Surrogate-model predictions

According to estimated r²SCAN+rVV10, TaRu (101) deposited on GeS (100) (remark: this method failed a lab check: work of separation) has an interface separation energy of 2.2 J/m^2.
At the estimated r²SCAN+rVV10 level, an Os (0001) coating on Si-terminated W$_{5}$Si$_{3}$ (110) (W5Si3 structure) (remark: this method has passed no lab check, and failed one on pairs that react) shows a work of interfacial separation per unit area of 4.2 J/m^2.
According to estimated r²SCAN+rVV10, SrAg$_{5}$ (0001) deposited on V$_{3}$Sn (100) has an interface separation energy of 2.2 J/m^2.
According to estimated r²SCAN+rVV10, NaN$_{3}$ (01-12) deposited on RbF (100) has an interface separation energy of 0.2 J/m^2.
At the estimated r²SCAN+rVV10 level, TaN (10-11) [P-62m] deposited on TaAs (103) shows an interface separation energy of 2.1 J/m^2.
According to estimated r²SCAN+rVV10, Ni (100) deposited on BaNb$_{4}$O$_{6}$ (001) has an interface separation energy of 1.9 J/m^2.
At the estimated r²SCAN+rVV10 level, CoSn$_{2}$ (110) deposited on ZrB$_{12}$ (111) shows an interface separation energy of 2.9 J/m^2.
At the estimated r²SCAN+rVV10 level, Fm-3m PbTe(110) on I-42m Cu2ZnGeS4(110) shows an interface separation energy of 0.5 J/m^2.
According to estimated r²SCAN+rVV10, FeRh (100) deposited on TmAu (110) has an interface separation energy of 3.4 J/m^2.
At the estimated r²SCAN+rVV10 level, P41212 TeO2(100) on P41212 SiO2(001) shows an interface separation energy of 1.8 J/m^2.
At the estimated r²SCAN+rVV10 level, Y$_{2}$C (10-14) deposited on Nb$_{3}$Au (110) shows an interface separation energy of 2.9 J/m^2.
According to estimated r²SCAN+rVV10, HfMo$_{2}$ (111) deposited on Bi$_{2}$Se$_{3}$ (0001) (remark: this method failed a lab check: work of separation) has an interface separation energy of 2.7 J/m^2.
According to estimated r²SCAN+rVV10, LuNiSb (110) deposited on Ca$_{3}$SnO (100) has an interface separation energy of 1.2 J/m^2.
According to estimated r²SCAN+rVV10, LaSe (100) deposited on RbSmSe$_{2}$ (10-11) (remark: this method failed a lab check: work of separation) has an interface separation energy of 0.6 J/m^2.
At the estimated r²SCAN+rVV10 level, Pt (100) deposited on Fe$_{3}$Al (100) shows an interface separation energy of 6.2 J/m^2.
At the estimated r²SCAN+rVV10 level, rhombohedral GeTe (11-20) deposited on rhombohedral LaAlO$_{3}$ (11-20) shows an interface separation energy of 0.7 J/m^2.